Surrogate-model predictions

{"compound": "Al2O3", "space_group": "R-3c", "system": "Zn_Al + V_Al complex, q = -3, corundum", "method": "ML-r2SCAN", "migration barrier [eV]": 2.43}
{"compound": "ZnS", "system": "Ge in interstitial configuration carrying total charge 0, zinc-blende", "method": "ML-HSE06", "migration energy [eV]": 0.78}
{"compound": "monoclinic hafnium dioxide", "system": "vanadium hopping between interstitial positions, charge state 0", "method": "ML-estimated hybrid DFT (HSE06)", "migration barrier [eV]": 2.71}
{"compound": "InGaZnO4", "system": "Fe_int [+4], ordered crystalline", "method": "surrogate r2SCAN", "kinetic barrier to long-range diffusion [eV]": 1.48}
{"compound": "ZrO2", "system": "Hf on Zr moving with a neighbouring V_Zr [-4], tetragonal", "method": "ML-predicted HSE06", "activation energy for migration [eV]": 3.32}
{"compound": "BAs", "system": "interstitial Ru [0], zinc-blende", "method": "estimated r2SCAN", "migration barrier [eV]": 1.9}